ML estimates for known or invented materials:

compound	theory	interfacial energy [J/m^2]
ZrGa2 on GaN(0001)	ML-r2SCAN	1.0